Surrogate-model predictions

Substitutional Mo on the Hf site as a nearest neighbour of a vacancy left by a missing Hf atom in monoclinic HfO2 in P21/c was studied in ML-estimated HSE06 (remark: shallow levels aren't counted), where its transition level above valence band (-3/-4) equals 4.36 eV.